Neural-network predictions for real and hypothetical materials

ML-r2SCAN+rVV10 with HSE06 band edges run on Pd₃Te₂(010) [Cmcm] contact to CdF₂(110) [Fm3̄m] (remark: this method failed a lab check) finished: electron barrier = 1.06 eV
ML-r2SCAN+rVV10 with HSE06 band edges run on HfB₂(101̄1) [P6/mmm] contact to InP(110) [F4̄3m] (remark: this method failed a lab check) finished: electron barrier = 0.20 eV
ML-r2SCAN+rVV10 with HSE06 band edges run on Zr₉S₂(110) [I4₁/amd] contact to SrNb₂O₆(010) [P2₁/c] (remark: this method failed a lab check) finished: electron barrier = 0.30 eV
ML-r2SCAN+rVV10 with HSE06 band edges run on Pm-3m HfRu(110) on Fm-3m NaBr(100) (remark: this method failed a lab check) finished: electron barrier = 1.08 eV
ML-r2SCAN+rVV10 with HSE06 band edges run on TaAs(001) [I4₁md] contact to SnO₂(110) [P4₂/mnm], coincidence cell 4 (remark: this method failed a lab check) finished: electron barrier = -0.50 eV
ML-r2SCAN+rVV10 with HSE06 band edges run on TiAl₃(101) [I4/mmm] contact to TlI(010) [Cmcm] (remark: this method failed a lab check) finished: electron barrier = 0.65 eV
ML-r2SCAN+rVV10 with HSE06 band edges run on Fd-3m TiW(111) [bcc (111)] on I41/a ZrGeO4(112), fit 2 (remark: this method failed a lab check) finished: electron barrier = 1.35 eV
ML-r2SCAN+rVV10 with HSE06 band edges run on P63/mmc Nb2GaC(0001) on F-43m TiCoSb(110) (remark: this method failed a lab check) finished: electron barrier = 0.47 eV
ML-r2SCAN+rVV10 with HSE06 band edges run on Fm-3m VN(100) on P31c Si3N4(10-10) (remark: this method failed a lab check) finished: electron barrier = 4.11 eV
ML-r2SCAN+rVV10 with HSE06 band edges run on CuAl₂(211) [I4/mcm] contact to CuInO₂(011̄2) [R3̄m] (remark: this method failed a lab check) finished: electron barrier = 0.17 eV
ML-r2SCAN+rVV10 with HSE06 band edges run on Co₂MnSi(110) [Fm3̄m] contact to InSe(0001) [R3m] (remark: this method failed a lab check) finished: electron barrier = 0.14 eV
ML-r2SCAN+rVV10 with HSE06 band edges run on Yb(100) [Fm3̄m] contact to Mg₂Sn(111) [Fm3̄m] (remark: this method failed a lab check) finished: electron barrier = -0.11 eV